Surrogate-model predictions

1. HfO2 (Pca21), F on O's site next to Nb on Hf's site: ML-predicted HSE06 pair binding energy for $\mathrm{F_{O}}^{-}$ + $\mathrm{Nb_{Hf}}^{-}$ -> ($\mathrm{F_{O}}$-$\mathrm{Nb_{Hf}}$)$^{2-}$ (positive means attraction) 0.53 eV